Estimates from a network trained on simulations for possibly hypothetical materials (not simulated directly):

ML-r²SCAN+rVV10 run on Zn2IrGa (space group P21/m), (10-2) surface finished: surface energy = 1.4 J/m²
ML-r²SCAN run on orthorhombic LaY14F (space group Amm2) finished: estimated band gap = 0.0 eV
ML-HSE06 + SOC run on GaSb/In0.3125Al0.6875As0.375Sb0.625 heterojunction, (001) orientation, at the in-plane lattice constant of InAs (remark: this method failed a lab check) finished: electron barrier from the first layer into the second = 0.2 eV
ML-r²SCAN+rVV10 run on F-43m ZnS(110) on C2 Ni5Ge3(100) (remark: this method failed a lab check) finished: work of separation = 1.4 J/m²
ML-HSE run on SrAs2F (space group Pmmn) finished: estimated band gap = 0.0 eV
ML-r²SCAN run on tetragonal Sc3RuNb2 (space group P4/mmm), (100) surface finished: work function = 3.2 eV
ML-r²SCAN and r²SCAN+rVV10 run on monoclinic In4SiSe4 (space group Cc) finished: static permittivity = 37
ML-BEEF-vdW, on RPBE's structures run on Zn4GaCo3Ge4 (space group Pnma), (001) surface finished: adsorption energy of N by BEEF-vdW = 0.6 eV